Estimated by a model fitted to DFT

Within estimated r2SCAN+rVV10, I4/mmm Bi2O2Se(112) on P-3m1 CaMg2N2(10-11) is found to have a work of separation of 1.3 J/m2. I-42d CuGaS2(103) covered by Pm-3m ScRh3(110) was studied in estimated r2SCAN+rVV10 (remark: this method failed a lab check: work of separation), where its work of separation equals 2.53 J/m2. Within estimated r2SCAN+rVV10, Pnma MgB4(001) covered by Pnma SrNbO3(010) (remark: this method failed a lab check: work of separation) is found to have a work of separation of 2.25 J/m2. Fm-3m PbSe(110) covered by I4/mmm WSi2(001) was studied in estimated r2SCAN+rVV10 (remark: this method failed a lab check: work of separation), where its work of separation equals 1.3 J/m2. Pm-3m ZrRu(111) covered by Fm-3m ZrN(100) was studied in estimated r2SCAN+rVV10, where its work of separation equals 3.06 J/m2. Within estimated r2SCAN+rVV10, the Ga(010)–rock salt-type TaN(001) interface (remark: this method has passed no lab check, and failed one on pairs that react) is found to have a work of separation of 1.83 J/m2. Within estimated r2SCAN+rVV10, Cmcm TiSi2(021) on Pm-3m TiRe(100) is found to have a work of separation of 5.41 J/m2. Pnma LaGaO3(100) covered by F-43m InSb(110) was studied in estimated r2SCAN+rVV10, where its work of separation equals 0.68 J/m2. P-3m1 TiSe2(0001) covered by Pm-3m HoMg(100) was studied in estimated r2SCAN+rVV10, where its work of separation equals 2.38 J/m2. Cmcm NbB(001) covered by P6/mmm YCu5(10-10) was studied in estimated r2SCAN+rVV10, where its work of separation equals 3.51 J/m2. Fm-3m SrS(100) covered by Pnma Ni3B(010) was studied in estimated r2SCAN+rVV10 (remark: this method failed a lab check: work of separation), where its work of separation equals 1.96 J/m2. Within estimated r2SCAN+rVV10, Pmmn TaNi3(100) covered by Pm-3m LaPd3(111) is found to have a work of separation of 3.42 J/m2. Ibam SiSe2(010) covered by Fm-3m HoTe(100) was studied in estimated r2SCAN+rVV10 (remark: this method failed a lab check: work of separation), where its work of separation equals 0.62 J/m2. F-43m BeS(100) covered by I4/mmm Pt2Si(101) was studied in estimated r2SCAN+rVV10 (remark: this method failed a lab check: work of separation), where its work of separation equals 1.29 J/m2. Within estimated r2SCAN+rVV10, P-3m1 ZrSe2(0001) covered by Fm-3m Al(111) (remark: this method failed a lab check: work of separation) is found to have a work of separation of 0.55 J/m2. R-3 MgPSe3(0001) covered by P6_3/mmc WSe2(0001) was studied in estimated r2SCAN+rVV10, where its work of separation equals 0.27 J/m2. Within estimated r2SCAN+rVV10, Fd-3m MgAl2O4(100) covered by P-6m2 NbN(10-12) (remark: this method failed a lab check: work of separation) is found to have a work of separation of 3.69 J/m2. the Sr(001)–Ca-terminated CaZrO3(010) interface was studied in estimated r2SCAN+rVV10 (remark: this method failed a lab check: a work of adhesion's change between two substrates), where its work of separation equals 0.87 J/m2. Cmcm La3TaO7(110) covered by Pnma Nb2C(100) was studied in estimated r2SCAN+rVV10 (remark: this method failed a lab check: work of separation), where its work of separation equals 2.27 J/m2. Cmcm ScGe(010) on P-3m1 Ta2C(10-10) was studied in estimated r2SCAN+rVV10, where its work of separation equals 3.31 J/m2. Within estimated r2SCAN+rVV10, R-3m CuInO2(11-20) covered by Pm-3m FeRh(100) (remark: this method failed a lab check: work of separation) is found to have a work of separation of 2.45 J/m2. Within estimated r2SCAN+rVV10, I4/mmm MoSi2(101) on Fd-3m YNi2(111) is found to have a work of separation of 3.63 J/m2. Ti(0001) on S-ended Ti2SC(0001) (211 MAX structure) was studied in estimated r2SCAN+rVV10 (remark: this method has passed no lab check, and failed one on pairs that react), where its work of separation equals 3.84 J/m2. Within estimated r2SCAN+rVV10, P21/c MoO2(010) on Fm-3m Ir(111) is found to have a work of separation of 2.32 J/m2.